Estimated by a model fitted to DFT

[ML-estimated r²SCAN+rVV10] orthorhombic BaTiO3 (100)/trirutile MgSb2O6 (100) interface: work of separation = 0.8 J/m²